Rough figures, taken from calculations and perturbed at random

beta-silicon carbide, silicon vacancy complexed with boron substituting for silicon by approximate HSE06 (remark: B_Si–v_Si(0) can rearrange into a lower defect; B_Si–v_Si can rearrange into a lower defect; v_Si can rearrange into a lower defect) -> E_bind (isolated defects minus complex) for neutral pair from neutral constituents 0.82 eV
bixbyite scandia, magnesium substituting for scandium complexed with magnesium substituting for scandium by approximate HSE06 -> E_bind (isolated defects minus complex) for Mg_Sc× + Mg_Sc× ⇌ (Mg_Sc–Mg_Sc)× 1.04 eV
β-gallium(III) oxide in C2/m, oxygen self-interstitial complexed with germanium substituting for gallium by approximate HSE06 -> (+1/-1) level relative to the valence band maximum 2.58 eV
alpha-quartz SiO2 in P3221, F on O's site next to S on O's site by approximate HSE06 -> E_bind (isolated defects minus complex) for F_O′ + S_O× ⇌ (F_O–S_O)′ 0.42 eV